Estimates from a network trained on simulations for materials that may not exist (not calculations).

## VZr3C4(100) (P4/mmm)
ML-r2SCAN+rVV10 results
work function: 3.74 eV

## rhombohedral GeTe(11-20) with a Ruddlesden-Popper Ca3Ti2O7(100) overlayer
ML-r2SCAN+rVV10 results
remark: this method failed a lab check
work of separation: 0.62 J/m²